Estimates for ideal, clean interfaces

At the surrogate r²SCAN+rVV10 level, cubic ScS(100)/orthorhombic SrHfO3(010) (remark: this method failed a lab check: work of separation) shows an ideal work of separation of 0.94 J/m².
According to surrogate r²SCAN+rVV10, cubic RhSi(110)/monoclinic ZrS3(001) (remark: this method failed a lab check: work of separation) has an ideal work of separation of 0.88 J/m².